Estimates, from a fitted model

Columns: ML-estimated room-temperature thermal conductivity [W/mK]; ML-estimated mean atomic volume [Å^3]; ML-estimated highest phonon frequency [cm⁻¹]; ML-estimated formation enthalpy per atom [eV per atom]
Mg2Co3Ge2P3O15 is 2.52, 11.39, 1107, -2.26
Hf0.99Y0.01O1.926 is 7.7, 11.40, 765, -3.92
Sc₃ErBa₄O₁₀ (scandium erbium barium oxide) is 1.56, 16.19, 707, -3.54
ZnAu2O4 is 5.2, 11.96, 643, -0.62
Al$_{5}$O$_{12}$Sm$_{3}$ is 8.3, 11.13, 859, -3.65
Bi$_{2}$Cl$_{3}$I$_{6}$Rb$_{3}$ (P$\bar{3}$m1) is 0.245, 41.0, 216, -1.15
Cl$_{8}$HoLi$_{2}$Lu is 1.13, 23.9, 327, -2.41
La$_{4}$O$_{12}$Si$_{3}$ is 3.15, 13.38, 967, -3.65
BePRb is 6.9, 23.4, 664, -0.55
PRhSe is 16.4, 16.25, 410, -0.76
ZrCoAsSe₄ is 1.61, 22.2, 297, -0.79
BaSbSe is 0.96, 33.6, 199, -1.44
BrH$_{7}$O$_{2}$Ta$_{7}$ is 17.7, 10.97, 1987, -0.67
Ag$_{4}$S$_{2}$Se$_{8}$Sn$_{3}$Sr$_{2}$ is 0.354, 25.9, 302, -0.75
Sr$_{0.97}$Ba$_{0.03}$PbO$_{3}$ is 1.69, 14.63, 610, -1.98
HoYO3 is 3.80, 14.26, 624, -3.92
Zn$_{2.79}$In$_{0.21}$As$_{2}$ is 1.89, 20.7, 247, -0.26
In$_{5}$O$_{12}$Yb$_{3}$ is 6.0, 13.18, 671, -2.66
Ir$_{0.73}$Os$_{0.27}$ is 106, 14.04, 195, -0.03
NiPrSb$_{3}$ is 10.9, 23.8, 212, -0.70
As$_{7}$Rh$_{12}$Tb$_{2}$ is 5.7, 15.50, 292, -0.73
BaTb$_{0.2}$Sm$_{1.8}$S$_{4}$ is 1.18, 25.9, 325, -2.40
SeI4 is 0.62, 40.2, 220, 0.03
K3Tb3BeCd7Te14 is 0.57, 32.3, 272, -0.92
As$_{0.66}$P$_{0.34}$ is 8.8, 21.2, 376, -0.02
Cd0.8Be0.2Te is 1.76, 30.9, 424, -0.47
Ba$_{3}$Br$_{2}$O$_{2}$ is 1.25, 27.4, 342, -2.89
Bi$_{7}$Pb$_{6}$Rb$_{3}$S$_{18}$ is 0.75, 27.4, 226, -0.53
Nb$_{2}$O$_{13}$Ti$_{4}$ is 3.55, 11.12, 870, -3.11
O$_{9}$Se$_{3}$Sm$_{2}$ (P$\bar{1}$) is 1.58, 14.74, 866, -2.09
Sr$_{0.43}$Ca$_{0.57}$CuO$_{2}$ is 4.30, 12.66, 591, -1.99
AgAsLi$_{2}$ (C222$_{1}$) is 2.33, 16.15, 339, -0.53